ML-r2SCAN+U gives Mg3Tl6Ni4Sn3O22 (P-31m) an electron effective mass m* of 0.24 m_e. ML-r2SCAN+rVV10 predicts that Ca4N2HI (R-3m) has an electron effective mass m* of 1.0 m_e. ML-r2SCAN+U predicts that Ce11VO24 (P63mc) has an electron effective mass m* of 48 m_e. ML-DFT (r2SCAN) predicts that CaSb4Te7 (P-3m1) has an electron effective mass m* of 0.24 m_e. ML-r2SCAN+rVV10 gives Ga11CuSnTe18 (P-42m) an electron effective mass m* of 0.3 m_e. ML-DFT (r2SCAN) gives Ca3Ir2(SeO3)6 (P-1) an electron effective mass m* of 6 m_e. ML-DFT (r2SCAN) predicts that Rb3P11 (Pbcn) has an electron effective mass m* of 1.7 m_e. ML-r2SCAN+rVV10 predicts that Na5Ca6As2RuBr7Cl (I-4) has an electron effective mass m* of 3 m_e. ML-DFT (r2SCAN) predicts that ZrAs2O5 (C2/c) has an electron effective mass m* of 1.3 m_e. ML-DFT (r2SCAN) gives La2YRhO6 (P21/c) an electron effective mass m* of 1.5 m_e. ML-r2SCAN+rVV10, without spin-orbit coupling, over all directions gives ordered Sn0.5Ge0.5OF2 (C2/m) an electron effective mass m* of 0.4 m_e. ML-r2SCAN+rVV10 gives bismuth disulfide (P21/c) an electron effective mass m* of 0.4 m_e. ML-DFT (r2SCAN) predicts that ordered Sn0.5Ge0.5Se (Cm) has an electron effective mass m* of 0.23 m_e. ML-r2SCAN+rVV10 gives Cs2Mn2CuSnSe6 (P3) an electron effective mass m* of 0.6 m_e. ML-DFT (r2SCAN) gives Cs5Ca3BSe4O19 (P1) an electron effective mass m* of 0.6 m_e. ML-r2SCAN+rVV10 gives LaHBr2 (P63/mmc) an electron effective mass m* of 4 m_e. ML-DFT (r2SCAN) predicts that Ti3AgRhO8 (P1) has an electron effective mass m* of 3 m_e. ML-DFT (r2SCAN) predicts that CdAl2SiAs4 (I-4) has an electron effective mass m* of 0.3 m_e. ML-r2SCAN+rVV10 gives Cs2Cd3Br8 (C2/m) an electron effective mass m* of 0.4 m_e. ML-r2SCAN+U gives Ca2CoNbO6 (P21/m) an electron effective mass m* of 12 m_e. ML-DFT (r2SCAN) predicts that TlCuCl2F (I4/mcm) has an electron effective mass m* of 3 m_e. ML-r2SCAN+rVV10 predicts that C12H10BrNO2Ru (P-1) has an electron effective mass m* of 7 m_e. ML-HSE06 with spin–orbit coupling predicts that Hf3Ag24GeSe4O32 (P1) has an electron effective mass m* of 0.6 m_e. ML-DFT (r2SCAN) predicts that Sr2ScUS6 (P21/c) has an electron effective mass m* of 4 m_e.